Machine-learning estimates, not calculations

Calculations on C2/c Ta6S(001) on Pnma PtSi(101) with surrogate r²SCAN+rVV10 yield an ideal work of separation of 4.64 J/m2.